{"formula": "amorphous SiO2/HfO2 with a mixed-oxide dipole layer (50% Mg, 50% V)", "xc": "ML-DFT-r2SCAN", "remark": "a learned potential made the glass; this method failed a lab check; the HfO2 is largely crystalline", "shift in threshold voltage [V]": -0.20}
{"formula": "amorphous SiO2/HfO2 with an oxide layer of 50% Ag and 50% Eu", "xc": "ML-DFT-r2SCAN", "remark": "a learned potential made the glass; this method failed a lab check; the HfO2 is largely crystalline", "shift in threshold voltage [V]": -0.84}